A fitted model's guesses (not calculations).

When CaCo4Ga6 (space group P-6m2) is calculated with ML-DFT-r2SCAN, the plasma energy ħω_p is 2.43 eV.
We ran ML-r2SCAN, from the Fermi surface on Au6MgPt (space group I4/mmm) and found that its average plasma frequency is 6.69 eV.
When Au3Cu9RuTc3Zr16 (space group P4/mmm) is calculated with ML-DFT-r2SCAN, the plasma energy ħω_p is 3.12 eV.
When CaRh6Si4 (space group P-6m2) is calculated with ML-DFT-r2SCAN, the plasma energy ħω_p is 3.27 eV.
When CoSbZr (space group P-62m) is calculated with ML-DFT-r2SCAN, the plasma energy ħω_p is 1.41 eV.
When TiMn2AlGa4Mo2 (space group Cm) is calculated with ML-DFT-r2SCAN, the plasma energy ħω_p is 2.32 eV.
When HfRh4 (space group C2/m) is calculated with ML-DFT-r2SCAN, the plasma energy ħω_p is 4.15 eV.
We ran ML-DFT-r2SCAN on Au7CsY2 (space group R-3m) and found that its plasma energy ħω_p is 3.79 eV.
When AsPSe9Y9 (space group P-6) is calculated with ML-DFT-r2SCAN, the plasma energy ħω_p is 2.64 eV.
We ran ML-DFT-r2SCAN on HoPdPt4 (space group Cmcm) and found that its plasma energy ħω_p is 3.93 eV.
We ran ML-DFT-r2SCAN on CaIn2Sb2 (space group P63/mmc) and found that its plasma energy ħω_p is 0.87 eV.
When Ac2Nd4TeAs6Se5 (space group P4/mmm) is calculated with ML-r2SCAN+rVV10, the plasma energy ħω_p is 4.66 eV.